Within ML-HSE06, the (001) surface of CsVPS5 [P-1] (from the bulk band edges) is found to have an ionization potential of 5.3 eV.
The (023) face of C$_{20}$H$_{20}$Br$_{4}$O$_{8}$ [P$\bar{1}$, no. 2] was studied in ML-r2SCAN+rVV10, where its ionization potential equals 5.9 eV.
Cs$_{2}$OTe$_{2}$ [Cc, no. 9] was studied in ML-r2SCAN, where its effective mass of a hole (m*$_{h}$) equals 2.3 mₑ.
Au(001) on CaO(001) (rock salt structure) was studied in ML-r2SCAN+rVV10 with HSE06 band edges, where its Schottky barrier to the conduction band equals 3.4 eV.
Within ML-r2SCAN+rVV10 with HSE06 band edges, a Fm-3m Cs₂PtCl₆ (100)/P2/c InNbO₄ (11-1) stack is found to have a valence band lineup (film measured from the substrate) of 1.0 eV.
Hf3Rh5 on AlGaAs2(001) was studied in ML-r2SCAN, where its interfacial energy equals 0.9 J m⁻².
K3Ag2MgF9 [P4/mmm] was studied in ML-r2SCAN, where its estimated band-gap energy equals 0.0 eV.
Within ML-r2SCAN+rVV10 on a learned potential's paths, Rb vacancy ($\mathrm{V_{Rb}}$) diffusion in RbC$_{6}$O$_{3}$NH$_{2}$Cl$_{2}$ [P$\bar{1}$, no. 2] (ion charge: 1, path: the easiest) is found to have an activation energy for migration of 0.5 eV.